Estimates, from a fitted model

# ML-estimated formation energy [eV/atom]; ML-estimated highest optical phonon frequency [wavenumbers]; ML-estimated Debye temperature [kelvins]; ML-estimated average atomic volume [Å³]
Tb2CdSn2O8, -2.6, 710, 422, 13.02
TlAgBrO2F3, -0.9, 690, 158, 16.06
GdRh3, -0.51, 230, 259, 16.71
AsCu3S3, -0.26, 380, 214, 18.07
Li17Te4, -0.74, 360, 302, 20.0
C2Ta3, -0.72, 660, 466, 12.57
CeSi3, -0.54, 380, 413, 18.33
O8W3, -2.1, 930, 397, 13.20